Predictions of a model fitted to DFT for materials that may not exist (not simulated directly).

orthorhombic LaYRh<sub>2</sub>Ge<sub>4</sub> in Immm was studied in ML-r²SCAN, where its reflectance (λ = 550 nm) equals 44.9 %. Within ML-r²SCAN, orthorhombic Ce<sub>3</sub>Ni<sub>4</sub>As<sub>4</sub> in Pmmm is found to have a C44 of 56.5 GPa.